| formula | symmetry | system | theory | remark | result |
|---|---|---|---|---|---|
| N3Ca on amorphous ZrO2 | - | - | ML-r2SCAN meta-GGA | a learned potential made the glass | unrelaxed W<sub>sep</sub> 2.22 J/m^2 |
| interface between Pb (111) and ZrC (110) (rock salt type) | - | - | ML-r2SCAN+rVV10 | this method failed a lab check | ideal work of separation 2.29 J/m^2 |
| non-crystalline La<sub>18.8</sub>Si<sub>12</sub>B<sub>6.8</sub>O<sub>62.4</sub> | - | - | ML-r2SCAN+rVV10 | a learned potential made the glass | density 4.72 g/cm^3 |
| Sc<sub>16</sub>Sb<sub>3</sub>TeH<sub>8</sub>C<sub>8</sub> (0001) | P-3 | - | ML-r2SCAN meta-GGA | - | surface energy γ 0.23 J/m^2 |
| non-crystalline Hf<sub>28.8</sub>Si<sub>3.7</sub>La<sub>1</sub>O<sub>66.5</sub> | - | - | ML-r2SCAN with HSE06's shift | a learned potential made the glass; this method failed a lab check | estimated Tauc band gap 5.59 eV |
| Sr3Ga3SbSi2O14 | P321 | P on Si's site | ML-HSE06 hybrid DFT | further charges may be stable | ε(0/+) − E<sub>v</sub> 4.98 eV |
| Pd2AuH2 | I4/mmm | - | ML-r2SCAN meta-GGA | - | ΔH<sub>f</sub> -0.05 eV atom⁻¹ |
| Ga<sub>2</sub>ZnBaAs<sub>2</sub>Se<sub>2</sub> (1 1 0) | P2 | - | ML-r2SCAN meta-GGA | - | surface energy γ 0.46 J/m^2 |
| Sn<sub>2</sub>PO<sub>4</sub>F | P2<sub>1</sub>/c | - | ML-HSE06 hybrid DFT | - | estimated bandgap energy 3.99 eV |
| NbAs (001) (I4<sub>1</sub>md)/Sc<sub>2</sub>O<sub>3</sub> (100) (Ia-3) | - | - | ML-r2SCAN+rVV10 | this method failed a lab check | ideal work of separation 1.95 J/m^2 |
| In<sub>0.5625</sub>Ga<sub>0.4375</sub>As<sub>0.9375</sub>P<sub>0.0625</sub>/In<sub>0.375</sub>Al<sub>0.625</sub>As, strained to In<sub>0.125</sub>Al<sub>0.875</sub>Sb (001) | - | - | ML-HSE06 with spin–orbit coupling | this method failed a lab check | barrier height for electrons going from the first layer to the second layer 0.68 eV |
| SnWTi<sub>2</sub> | P4/mmm | - | ML-r2SCAN meta-GGA | - | ΔH<sub>f</sub> -0.23 eV atom⁻¹ |
| Pd<sub>3</sub>Rh<sub>5</sub> (2 2 1) | Cmmm | - | ML-RPBE | - | CO adsorption energy (RPBE) -1.82 eV |
| WCrMg<sub>2</sub>O<sub>6</sub> (0 1 -1) | P1 | from the bulk band edges | ML-HSE06 hybrid DFT | - | ionisation energy 5.13 eV |
| Co<sub>4</sub>NdB (11-23) | P6/mmm | - | ML-r2SCAN meta-GGA | - | surface energy γ 2.04 J/m^2 |
| a-GaO<sub>1.29</sub>N<sub>0.14</sub>/Si | - | - | ML-r2SCAN with hybrid band edges | a learned potential made the glass; this method failed a lab check | conduction band offset (insulator minus the semiconductor) -0.63 eV |
| monolayer ZrNCl/V (110) | - | - | ML-r2SCAN+rVV10 with HSE06 band edges | this method failed a lab check | n-type Schottky barrier -0.18 eV |
| non-crystalline SiC<sub>1.326</sub> (mass density 2.854 g cm⁻³) | - | - | ML-r2SCAN+rVV10 | a learned potential made the glass | energy of formation 0.28 eV atom⁻¹ |
| amorphous SiO<sub>2</sub>/HfO<sub>2</sub> interface modified by an oxide layer of 75 at.% Sr and 25 at.% Ge on a cation basis | - | - | ML-r2SCAN meta-GGA | a learned potential made the glass; this method failed a lab check; the HfO2 is largely crystalline | Vth change -0.923 V |
| non-crystalline Al–Si–O–N (24 at.% Al, 18.1 at.% Si, 28.9 at.% O and 28.9 at.% N) | - | - | ML-r2SCAN+rVV10 | a learned potential made the glass | density 3.00 g/cm^3 |
| non-crystalline Si–Zr–O–N (27.6 at.% Si, 7.8 at.% Zr, 52.3 at.% O and 12.3 at.% N) | - | - | ML-r2SCAN meta-GGA | a learned potential made the glass | static relative permittivity ε<sub>r</sub> 7.10 |
| Zn<sub>3</sub>Ba<sub>3</sub>Sb<sub>2</sub> | Cmcm | - | ML-r2SCAN meta-GGA | - | estimated bandgap energy 0.00 eV |
| Ra2OBrF | P3m1 | - | ML-r2SCAN and r2SCAN+rVV10 | - | optical permittivity ε<sub>opt</sub> 3.16 |
| monolayer MoSe<sub>2</sub>/RhTe<sub>2</sub> | - | - | ML-r2SCAN+rVV10 with HSE06 band edges | this method failed a lab check | n-type Schottky barrier 0.99 eV |